Estimates, from a fitted model

ML-estimated lattice constant a [Å]
CaKS2 (space group P4/nmm): 4.554
CeSi3Au (space group I4mm): 4.332
RuGe0.04Sb2Te0.96 (space group Im-3): 9.14
AuBa2N4Sc (space group P4/mmm): 4.802
Mn2AsRu (space group F-43m): 6.239
Nd0.99As0.01VO4 (space group I41/amd): 7.39
Sc0.97V0.03N0.87O0.11 (space group Fm-3m): 5.053
BaAl2As2O (space group P4/mmm): 4.315
HoGaZnO4 (space group R-3m): 3.553
Eu2Si3F8 (space group P42/nmc): 7.30
Ce2SiBr2 (space group P-3m1): 4.219
SnIrZnPb (space group F-43m): 6.95
ReH8Cl6N2 (space group Fm-3m): 9.41
As0.6Sb0.4 (space group Fd-3m): 5.307
MgCo3Se (space group Pm-3m): 4.028
AsMo3 (space group Pm-3n): 6.162
YbCrAs (space group P-62m): 4.337
Fe3La7BrO13 (space group F-43c): 7.71
NaCd7O8 (space group Fm-3m): 6.209
Pt5TiAs (space group P4/mmm): 3.830
CrSb0.31Te0.69 (space group P63/mmc): 4.540
Sm0.71V0.29O2 (space group P42/mnm): 7.11
GaVO4 (space group P3121): 5.364
CaAl3 (space group R-3m): 5.579
K2CsAlH6 (space group Fm-3m): 8.45
Sc3B2Ru7 (space group P63/mmc): 7.02
DyZnFeO4 (space group R-3m): 4.405
ordered LiMg0.5Cd0.5 (space group Fm-3m): 7.16
EuBi2FO4 (space group P4/mmm): 4.062
Cs3Re3Te4F4 (space group Fm-3m): 8.87
Nd0.25La0.75Co5 (space group P6/mmm): 5.995
Mg3ZnGa8O16 (space group P63mc): 5.200